Output of a DFT surrogate for real and hypothetical materials (not calculations)

crystal & symmetry & method & result \\
\hline
trigonal Ti$_{11}$BiAuC$_6$ & P3m1, #156 & ML-DFT-r2SCAN & maximum plasma frequency 3.16 eV \\
YPtSn3 & Cmmm & ML-DFT-r2SCAN & density 8.63 g/cm^3 \\